Estimates for ideal, clean interfaces

| crystal | theory | remark | work per unit area to separate the interface into two free surfaces [J/m2] |
|---|---|---|---|
| fcc Pt(100)/SiC(110) [F-43m] interface | ML-estimated r²SCAN+rVV10 | this method failed a lab check: work of separation | 4.1 |
| tetragonal TiAl(110)/CsCl-type NdHg(100) interface | ML-estimated r²SCAN+rVV10 | - | 2.3 |
| L10 NbIr(110)/orthorhombic Na$_2$S$_5$(110) interface | ML-estimated r²SCAN+rVV10 | this method failed a lab check: work of separation | 3.1 |
| R-3m KPrS2(10-14) on P4/nmm SmSF(001) | ML-estimated r²SCAN+rVV10 | - | 0.6 |
| fcc Pd(100)/trigonal Ni$_2$In$_3$(10-10) interface | ML-estimated r²SCAN+rVV10 | - | 3.5 |
| P42/mnm RuO2(100) on Pnnm FeSe2(001) | ML-estimated r²SCAN+rVV10 | this method failed a lab check: work of separation | 1.2 |
| I4/mmm TiAl3(001) on Pm-3n V3Ge(110) | ML-estimated r²SCAN+rVV10 | - | 4.3 |
| hexagonal Zr(10-10)/C15 PrMg$_2$(100) interface | ML-estimated r²SCAN+rVV10 | - | 2.3 |
| Fd-3m LaPt2(111) on R-3m Ti5Al2C3(0001) | ML-estimated r²SCAN+rVV10 | - | 3.4 |
| WC-type ZrTe(10-11)/monoclinic CoGe(100) interface | ML-estimated r²SCAN+rVV10 | - | 2.6 |
| tetragonal CoPt(101)/hexagonal V$_2$AlC(0001) interface | ML-estimated r²SCAN+rVV10 | - | 5.2 |
| hexagonal Nb$_3$Se$_4$(10-10)/fcc Cu(100) interface | ML-estimated r²SCAN+rVV10 | - | 1.6 |
| chalcopyrite CuAlTe$_2$(110)/cubic Na$_2$Se(110) interface | ML-estimated r²SCAN+rVV10 | - | 0.5 |
| hexagonal V$_2$AlC(0001)/AlB2-type ThNi$_2$(10-11) interface | ML-estimated r²SCAN+rVV10 | - | 3.9 |
| cubic HoTl(110)/orthorhombic Ru$_2$Si(010) interface | ML-estimated r²SCAN+rVV10 | - | 3.3 |
| delafossite PtCoO$_2$(01-12)/monoclinic TiO(20-1) interface | ML-estimated r²SCAN+rVV10 | - | 3.2 |
| tetragonal MnPd(110)/cubic Mg$_2$Sn(111) interface | ML-estimated r²SCAN+rVV10 | this method failed a lab check: work of separation | 1.8 |
| I4/mmm Gd2BiO2(001) on Fddd TiSi2(111) | ML-estimated r²SCAN+rVV10 | - | 2.2 |
| cubic Fe(110)/orthorhombic Ni$_2$Ge(100) interface | ML-estimated r²SCAN+rVV10 | - | 3.7 |
| marcasite-type NiSb$_2$(010)/hexagonal NbB$_2$(10-11) interface | ML-estimated r²SCAN+rVV10 | - | 1.3 |
| Pmmn Ag3Sn(100) on P63/mmc WB2(0001) | ML-estimated r²SCAN+rVV10 | - | 3.5 |
| cubic LaMg(110)/fcc Au(110) interface | ML-estimated r²SCAN+rVV10 | - | 3.2 |